Learned estimates of DFT results for real and hypothetical materials (not calculations).

Within ML-r2SCAN with HSE06 band edges, H in an interstitial position in hexagonal BeTe (P6_3mc) (remark: further charges may be stable) is found to have a transition level above valence band (+1/0) of 0.66 eV.
Within ML-HSE06, a vacancy on the As sublattice in monoclinic Be2Ge2AsN3 (C2) (remark: further charges may be stable) is found to have a transition level above valence band (+1/0) of 1.18 eV.
Si substituting for Al in rhombohedral BaAl2O(ScO3)2 (R32) was studied in ML-r2SCAN with HSE06 band edges (remark: further charges may be stable), where its transition level above valence band (+1/0) equals 5.27 eV.
A vacancy on the Ni sublattice in monoclinic Cs2NiP2S6 (P2_1/m) was studied in ML-r2SCAN+rVV10 with HSE06 band edges (remark: further charges may be stable), where its transition level above valence band (+1/0) equals 0.28 eV.
O substituting for N in rhombohedral ZrNBr (R-3m) was studied in ML-HSE06 (remark: further charges may be stable), where its transition level above valence band (+1/0) equals 2.32 eV.
Re substituting for Mo in trigonal MoSeS (P-3m1) was studied in ML-r2SCAN+rVV10 with HSE06 band edges (remark: further charges may be stable), where its transition level above valence band (+1/0) equals 0.95 eV.
Si substituting for P in rhombohedral CdGa4P4S (R3m) was studied in ML-HSE06 (remark: further charges may be stable), where its transition level above valence band (+1/0) equals 0.08 eV.
Within ML-DD-RSH-CAM, Sb substituting for Ge in monoclinic Ge2SeS (P2_1/m) (remark: further charges may be stable) is found to have a transition level above valence band (+1/0) of 1.28 eV.
Within ML-r2SCAN with HSE06 band edges, Cl substituting for O in rhombohedral LiTaO3 (R3c) (remark: further charges may be stable) is found to have a transition level above valence band (+1/0) of 4.93 eV.
Within ML-DD-RSH-CAM, Cl on Te's site in Ba2OTe (P4/nmm) (remark: further charges may be stable) is found to have a transition level above valence band (+1/0) of 3.15 eV.
Sn substituting for Cd in monoclinic Cu2CdIn2S5 (Cm) was studied in ML-HSE06 (remark: further charges may be stable), where its transition level above valence band (+1/0) equals 0.71 eV.
Si on N's site in Ac2ZrN2S2 (Cm) was studied in ML-r2SCAN with HSE06 band edges (remark: further charges may be stable), where its transition level above valence band (+1/0) equals 1.36 eV.
Within ML-DD-RSH-CAM, Si substituting for Cs in orthorhombic CsCdScO3 (Cmcm) (remark: further charges may be stable) is found to have a transition level above valence band (+1/0) of 4.36 eV.
Zr substituting for Ac in hexagonal AcCl3 (P6_3/m) was studied in ML-HSE06 (remark: further charges may be stable), where its transition level above valence band (+1/0) equals 3.37 eV.
B in an interstitial position in cubic BaS (Fm-3m) was studied in ML-HSE06 (remark: further charges may be stable), where its transition level above valence band (+1/0) equals 2.35 eV.
Within ML-DD-RSH-CAM, Fe substituting for Bi in cubic LiNbTcBi (F-43m) (remark: further charges may be stable) is found to have a transition level above valence band (+1/0) of 0.10 eV.
A Te self-interstitial in cubic SrTe (Fm-3m) was studied in ML-DD-RSH-CAM (remark: further charges may be stable), where its transition level above valence band (+1/0) equals 0.42 eV.
F substituting for O in tetragonal LaZnAsO (P4/nmm) was studied in ML-HSE06 (remark: further charges may be stable), where its transition level above valence band (+1/0) equals 1.31 eV.
A vacancy on the Ba sublattice in cubic BaSr3Ti4O12 (Im-3m) was studied in ML-DD-RSH-CAM (remark: further charges may be stable), where its transition level above valence band (+1/0) equals 1.33 eV.
Within ML-r2SCAN with HSE06 band edges, In substituting for K in monoclinic K2B4N5H (P2_1/c) (remark: further charges may be stable) is found to have a transition level above valence band (+1/0) of 1.73 eV.
Y substituting for Zr in tetragonal ZrGeO4 (I4_1/amd) was studied in ML-HSE06 (remark: further charges may be stable), where its transition level above valence band (+1/0) equals 0.18 eV.
S vacancy in Na3VO3S (P21/m) was studied in ML-DD-RSH-CAM (remark: further charges may be stable), where its transition level above valence band (+1/0) equals 3.63 eV.
Within ML-HSE06, Cl substituting for O in triclinic InGa3O6 (P-1) (remark: further charges may be stable) is found to have a transition level above valence band (+1/0) of 3.74 eV.
S on Ag's site in Ag2MoS4 (I-42m) was studied in ML-DD-RSH-CAM (remark: further charges may be stable), where its transition level above valence band (+1/0) equals 0.67 eV.